Estimated by a model fitted to DFT

ML-estimated r²SCAN+rVV10 run on β-Co(100)/Th(111) interface finished: work of separation W_sep = 4.07 J/m^2
ML-estimated r²SCAN+rVV10 run on Pm-3m MgPd(110) on R-3m CaCN2(01-12) (remark: this method failed a lab check: work of separation) finished: work of separation W_sep = 0.67 J/m^2
ML-estimated r²SCAN+rVV10 run on MoC(10-10)/NaTmS₂(10-14) interface (remark: this method failed a lab check: work of separation) finished: work of separation W_sep = 1.28 J/m^2
ML-estimated r²SCAN+rVV10 run on LaPO₄(001) (monazite type) with a CuAu(101) overlayer (remark: this method failed a lab check: a work of adhesion's change between two substrates) finished: work of separation W_sep = 0.7 J/m^2
ML-estimated r²SCAN+rVV10 run on Fm-3m Cu(111) on Fm-3m RbF(100) (remark: this method failed a lab check: work of separation) finished: work of separation W_sep = 0.32 J/m^2
ML-estimated r²SCAN+rVV10 run on HfN(001) (rock salt type) with a Cd(0001) overlayer (remark: this method has passed no lab check, and failed one on pairs that react) finished: work of separation W_sep = 1.62 J/m^2
ML-estimated r²SCAN+rVV10 run on NbIr₃(111)/Nb₃Si₂(110) interface finished: work of separation W_sep = 5.11 J/m^2
ML-estimated r²SCAN+rVV10 run on HfSi(001)/LiGa(111) interface finished: work of separation W_sep = 1.67 J/m^2
ML-estimated r²SCAN+rVV10 run on Os(10-10)/Er(10-11) interface finished: work of separation W_sep = 4.54 J/m^2
ML-estimated r²SCAN+rVV10 run on Y₂C₃(110)/cubic CsPbBr₃(100) interface (remark: this method failed a lab check: work of separation) finished: work of separation W_sep = 1.32 J/m^2
ML-estimated r²SCAN+rVV10 run on Mg(0001)/RuSi(100) interface (remark: this method failed a lab check: work of separation) finished: work of separation W_sep = 2.47 J/m^2
ML-estimated r²SCAN+rVV10 run on Si₂CN₄(100)/NaH(100) interface finished: work of separation W_sep = 1.25 J/m^2
ML-estimated r²SCAN+rVV10 run on ZrC(001) (rock salt type) with an Ir(111) overlayer (remark: this method has passed no lab check, and failed one on pairs that react) finished: work of separation W_sep = 3.46 J/m^2
ML-estimated r²SCAN+rVV10 run on I4/mmm Pa(110) on Fd-3m YPt2(111) finished: work of separation W_sep = 4.6 J/m^2
ML-estimated r²SCAN+rVV10 run on PmPo(100)/Nb₅B₆(010) interface finished: work of separation W_sep = 2.65 J/m^2
ML-estimated r²SCAN+rVV10 run on MgIn₂S₄(100)/Ag₂O₃(010) interface finished: work of separation W_sep = 2.15 J/m^2
ML-estimated r²SCAN+rVV10 run on CoPt(001)/Nb₅Se₄(110) interface finished: work of separation W_sep = 2.56 J/m^2
ML-estimated r²SCAN+rVV10 run on P63/mmc Ru2B3(10-12) on Pm-3m PbTiO3(100) (remark: this method failed a lab check: work of separation) finished: work of separation W_sep = 2.44 J/m^2
ML-estimated r²SCAN+rVV10 run on R-3m As(0001) on P63/mmc SrAgP(0001) (remark: this method failed a lab check: work of separation) finished: work of separation W_sep = 0.72 J/m^2
ML-estimated r²SCAN+rVV10 run on Mo₂C(110) (ζ-Fe2N type) with a TiN(001) overlayer (remark: this method has passed no lab check, and failed one on pairs that react) finished: work of separation W_sep = 2.98 J/m^2
ML-estimated r²SCAN+rVV10 run on Mo₂C(101)/Ge(111) interface (remark: this method failed a lab check: work of separation) finished: work of separation W_sep = 2.97 J/m^2
ML-estimated r²SCAN+rVV10 run on Ag₃Sn(001)/YPO₄(100) interface (remark: this method failed a lab check: work of separation) finished: work of separation W_sep = 0.55 J/m^2
ML-estimated r²SCAN+rVV10 run on PdCoO₂(0001)/MoSi₂(101) interface finished: work of separation W_sep = 5.19 J/m^2
ML-estimated r²SCAN+rVV10 run on Mo(110)/Fe₃O₄(100) interface finished: work of separation W_sep = 3.27 J/m^2
ML-estimated r²SCAN+rVV10 run on AcH₂(111)/LaPb₃(111) interface finished: work of separation W_sep = 1.31 J/m^2
ML-estimated r²SCAN+rVV10 run on R-3m LaCuO2(11-20) on P63/mmc SrAgP(10-12) finished: work of separation W_sep = 0.94 J/m^2
ML-estimated r²SCAN+rVV10 run on AuSn(10-10)/Pd(111) interface finished: work of separation W_sep = 2.78 J/m^2
ML-estimated r²SCAN+rVV10 run on NbAs(001)/SrO(100) interface (remark: this method failed a lab check: work of separation) finished: work of separation W_sep = 1.26 J/m^2
ML-estimated r²SCAN+rVV10 run on ScSe(100)/Ni₃N(0001) interface finished: work of separation W_sep = 2.72 J/m^2
ML-estimated r²SCAN+rVV10 run on Bi₂MgO₆(100)/monoclinic HfZrO₄(001) [ferroelectric hafnia (100)] interface finished: work of separation W_sep = 1.83 J/m^2
ML-estimated r²SCAN+rVV10 run on RuO₂(100)/Nb₂B₃(111) interface finished: work of separation W_sep = 3.38 J/m^2
ML-estimated r²SCAN+rVV10 run on PbO(001) (litharge type) with a Ni(001) overlayer (remark: this method failed a lab check: a work of adhesion's change between two substrates) finished: work of separation W_sep = 1.21 J/m^2